Machine-learning estimates, not calculations

estimated r2SCAN+rVV10 gives Pd(111)/SnSe(100) (Pnma) (remark: this method failed a lab check: work of separation) a work of separation of 1.8 J/m².
estimated r2SCAN+rVV10 gives Nb$_{2}$C(100)/BaBr$_{2}$(101) (remark: this method failed a lab check: work of separation) a work of separation of 1.15 J/m².
estimated r2SCAN+rVV10 predicts that R-3c Ni3C(01-12) on Fm-3m Li3Sb(110) (remark: this method failed a lab check: work of separation) has a work of separation of 2.32 J/m².
estimated r2SCAN+rVV10 predicts that Pm-3m ScAl3(110) on P63/mmc TiSe(10-10) has a work of separation of 1.46 J/m².
estimated r2SCAN+rVV10 gives RuSb$_{2}$(010)/BiInO$_{3}$(010) a work of separation of 1.12 J/m².
estimated r2SCAN+rVV10 predicts that Dy(10$\bar{1}$0)/Sm(0001) has a work of separation of 2.13 J/m².
estimated r2SCAN+rVV10 gives CoAsS(010)/Cu$_{3}$NbSe$_{4}$(100) a work of separation of 0.87 J/m².
estimated r2SCAN+rVV10 gives CoAl(110) deposited on VB(111) (remark: this method has passed no lab check, and failed one on pairs that react) a work of separation of 4.55 J/m².